Machine-learning estimates, not calculations

Cmmm Ta5B6(010) on Pnnm PtO2(010) was studied in estimated r²SCAN+rVV10 (remark: this method failed a lab check: work of separation), where its W_sep equals 4.24 J m-2. Within estimated r²SCAN+rVV10, a film of NbP (103) on NbPd3 (001) is found to have a W_sep of 3.93 J m-2. a film of Ba3MgNb2O9 (01-11) on LaOS (201) was studied in estimated r²SCAN+rVV10, where its W_sep equals 1.5 J m-2. a film of Zr (0001) on HfN (100) was studied in estimated r²SCAN+rVV10, where its W_sep equals 3.1 J m-2. I-42d AgAlSe2(101) on R-3m CuCrO2(1-102) was studied in estimated r²SCAN+rVV10, where its W_sep equals 1.3 J m-2. Within estimated r²SCAN+rVV10, P63/mmc Ru(0001) on Pm-3m Ca3PN(110) (remark: this method failed a lab check: work of separation) is found to have a W_sep of 1.31 J m-2. Within estimated r²SCAN+rVV10, a film of Ag2F (01-11) on ScAl3 (110) is found to have a W_sep of 2.7 J m-2. Ta (110) on TiSi-terminated Mn5Si3-structured Ti5Si3 (0001) was studied in estimated r²SCAN+rVV10 (remark: this method has passed no lab check, and failed one on pairs that react), where its W_sep equals 4.24 J m-2. a film of HoS (100) on CuInS2 (101) was studied in estimated r²SCAN+rVV10 (remark: this method failed a lab check: work of separation), where its W_sep equals 1.17 J m-2. Zn(0001) on C-ended Ti3AlC(111) (antiperovskite structure) was studied in estimated r²SCAN+rVV10 (remark: this method has passed no lab check, and failed one on pairs that react), where its W_sep equals 2.16 J m-2. La (111) on Co2Si-structured Ni2Si (101) was studied in estimated r²SCAN+rVV10 (remark: this method has passed no lab check, and failed one on pairs that react), where its W_sep equals 3.22 J m-2. Within estimated r²SCAN+rVV10, a film of MgB2 (10-11) on LiH (100) (remark: this method failed a lab check: work of separation) is found to have a W_sep of 0.97 J m-2. a film of MoGe2 (001) on KI (110) was studied in estimated r²SCAN+rVV10 (remark: this method failed a lab check: work of separation), where its W_sep equals 0.45 J m-2. Mg (0001) on N-terminated TaN (10−12) (tungsten carbide type) was studied in estimated r²SCAN+rVV10 (remark: this method has passed no lab check, and failed one on pairs that react), where its W_sep equals 2.3 J m-2. Within estimated r²SCAN+rVV10, a film of HgCdO2 (100) on MgGeP2 (110) is found to have a W_sep of 1.39 J m-2. I4/mmm Y2BiO2(001) on Fm-3m KH(100) was studied in estimated r²SCAN+rVV10 (remark: this method failed a lab check: work of separation), where its W_sep equals 0.8 J m-2. a film of Pd (100) on Ba2ZrO4 (001) was studied in estimated r²SCAN+rVV10 (remark: this method failed a lab check: work of separation), where its W_sep equals 1.24 J m-2. a film of CoSn (0001) on FeGa3 (111) was studied in estimated r²SCAN+rVV10 (remark: this method failed a lab check: work of separation), where its W_sep equals 3.07 J m-2. Mo (110) on valentinite-structured Sb2O3 (100) was studied in estimated r²SCAN+rVV10 (remark: this method failed a lab check: a work of adhesion's change between two substrates), where its W_sep equals 0.87 J m-2. I4/mcm Ta2B(001) on Pm-3m SrMg(100) was studied in estimated r²SCAN+rVV10, where its W_sep equals 2.58 J m-2. Within estimated r²SCAN+rVV10, a film of Cr3C2 (001) on HfSi (110) is found to have a W_sep of 3.58 J m-2. a film of CoSi (110) on Ag2F (10-10) was studied in estimated r²SCAN+rVV10, where its W_sep equals 1.91 J m-2. a film of CrB (010) on NiO (100) was studied in estimated r²SCAN+rVV10 (remark: this method failed a lab check: work of separation), where its W_sep equals 3.57 J m-2. Within estimated r²SCAN+rVV10, Be (0001) on antifluorite-structured Na2O (110) (remark: this method failed a lab check: a work of adhesion's change between two substrates) is found to have a W_sep of 1.44 J m-2. Within estimated r²SCAN+rVV10, a film of Ar (111) on YOF (0001) is found to have a W_sep of 0.14 J m-2. Within estimated r²SCAN+rVV10, a film of Cu2CdGeSe4 (001) on NiO (100) is found to have a W_sep of 0.83 J m-2. Within estimated r²SCAN+rVV10, a film of LaPt2 (100) on ZrH2 (101) is found to have a W_sep of 2.16 J m-2. Within estimated r²SCAN+rVV10, a film of cubic GaN (111)A on ZrS2 (0001) is found to have a W_sep of 1.27 J m-2. a film of BeO (11-20) on GaF3 (0001) was studied in estimated r²SCAN+rVV10, where its W_sep equals 0.82 J m-2. Within estimated r²SCAN+rVV10, a film of TlI (010) on AlWO4 (20-1) is found to have a W_sep of 0.31 J m-2. a film of LaZn (100) on Y3Ge5 (011) was studied in estimated r²SCAN+rVV10, where its W_sep equals 2.33 J m-2. a film of Ta2Ni (110) on SnO2 (101) was studied in estimated r²SCAN+rVV10 (remark: this method failed a lab check: work of separation), where its W_sep equals 4.72 J m-2.